Surrogate-model predictions for known or invented materials (not simulated directly):

| crystal | space group | case | functional | result |
|---|---|---|---|---|
| V2W3O14 | P21/c, #14 | (0 2 1) face | an ML model of the study of adsorption in HSE06+D4 (starting from r²SCAN's structures) | adsorption energy of H by HSE06+D4 -1.31 eV |
| stannite-type Cu2CdSnTe4 | - | (1 0 2) face | ML-RPBE | adsorption energy of CO by RPBE -0.39 eV |
| RhGeAs | Pmn21 | (110) surface | ML-RPBE | adsorption energy of OH by RPBE 0.03 eV |
| Ag9Al2Sn | P4/mmm, #123 | (1 1 2) face | ML-r²SCAN | adsorption energy of Cl by r2SCAN -1.27 eV |
| Mg2Pt5B | I4mm, #107 | (1 1 0) face | ML-r²SCAN | adsorption energy of C by r2SCAN 2.30 eV |
| Ti3V3Ga2 | Pmm2, #25 | (1 5 2) face | ML-RPBE | adsorption energy of CO by RPBE -2.74 eV |
| Y2Ni2Sb | Cmmm, #65 | (0 1 0) face | an ML model of the study of adsorption in HSE06 (starting from r²SCAN+rVV10's structures) | adsorption energy of H by HSE06 -0.84 eV |
| Ni2Te | P4/nmm, #129 | (1 0 0) face | ML-RPBE | adsorption energy of O by RPBE 1.25 eV |
| Li2AgBi | F-43m, #216 | (1 1 0) face | ML-r²SCAN | adsorption energy of H2O by r2SCAN -0.86 eV |
| Yb2Pd2In | P4/mbm, #127 | (1 0 1) face | ML-r²SCAN | adsorption energy of H by r2SCAN -0.53 eV |
| RhCuZn2 | P4/mmm, #123 | (1 1 1) face | ML-r²SCAN | adsorption energy of H by r2SCAN -0.57 eV |
| BaPt2Al3 | Cmcm | (023) surface | ML-r²SCAN | adsorption energy of O by r2SCAN -2.17 eV |
| Li6PdH8 | Fm-3m, #225 | (1 1 0) face | ML-RPBE | adsorption energy of OH by RPBE -0.17 eV |
| Cu3Ga | Fm-3m, #225 | (1 1 0) face | ML-RPBE | adsorption energy of CH3 by RPBE 1.20 eV |
| K5P2I | I4/mcm, #140 | (1 0 2) face | an ML model of the study of adsorption in HSE06 (starting from r²SCAN's structures) | adsorption energy of OH by HSE06 -1.17 eV |
| Ti4In2Ag3Au | Amm2 | (131) surface | an ML model of the study of adsorption in HSE06 (starting from r²SCAN's structures) | adsorption energy of OH by HSE06 -1.91 eV |
| Nb2CuZn2Al | C2/m | (001) surface | an ML model of the study of adsorption in HSE06 (starting from r²SCAN's structures) | adsorption energy of CO by HSE06 -1.89 eV |
| CdZnPb2As4 | I-4, #82 | (1 0 0) face | ML-r²SCAN | adsorption energy of H by r2SCAN -0.01 eV |
| Mo4Zn3Al9 | P4/mmm, #123 | (1 0 1) face | ML-r²SCAN | adsorption energy of Cl by r2SCAN -1.83 eV |
| MnNb2Pd3 | C2, #5 | (0 0 1) face | ML-RPBE | adsorption energy of H by RPBE -0.43 eV |
| V6RuGe | Pm-3, #200 | (3 2 1) face | an ML model of the study of adsorption in HSE06+D4 (starting from r²SCAN+rVV10's structures) | adsorption energy of CO by HSE06+D4 -3.08 eV |
| ordered In0.75Ga0.25As | P-43m, #215 | (1 0 0) face | an ML model of the study of adsorption in HSE06 (starting from r²SCAN+rVV10's structures) | adsorption energy of S by HSE06 -0.09 eV |
| Y2Ni12N7 | P-6 | (10-10) surface | ML-RPBE | adsorption energy of H by RPBE -0.61 eV |
| MnZn4Ga6Co6Ni2 | R-3m | (01-12) surface | ML-RPBE | adsorption energy of N by RPBE -0.08 eV |
| Nb4CH3S8 | R3m, #160 | (21-31) face | ML-RPBE | adsorption energy of OH by RPBE 0.14 eV |
| Ir8B8F | C2/m, #12 | (0 0 1) face | ML-RPBE | adsorption energy of O by RPBE 0.60 eV |
| Na4Ga3CoTe11Pd | Pm, #6 | (1 0 0) face | ML-r²SCAN | adsorption energy of H by r2SCAN 0.06 eV |
| BeSe | F-43m | (110) surface | an ML model of the study of adsorption in HSE06 (starting from r²SCAN's structures) | adsorption energy of F by HSE06 0.59 eV |
| Ir5HgSn6 | P-3m1, #164 | (10-14) face | ML-RPBE | adsorption energy of CO by RPBE -1.69 eV |
| Zr6N5 | C2/m, #12 | (3 1 -1) face | ML-r²SCAN | adsorption energy of N by r2SCAN -2.84 eV |
| Fe3Al2 | R-3m | (10-17) surface | an ML model of the study of adsorption in HSE06+D4 (starting from r²SCAN's structures) | adsorption energy of O by HSE06+D4 -1.19 eV |
| La4RuGe3 | Pmm2 | (110) surface | ML-r²SCAN | adsorption energy of CH3 by r2SCAN 0.00 eV |